Properties predicted by machine learning for real and hypothetical materials:

We ran ML-r2SCAN+rVV10 on hexagonal Pt2Pd9Ti4Sr (P-6m2) and found that its modulus of rigidity is 64 GPa.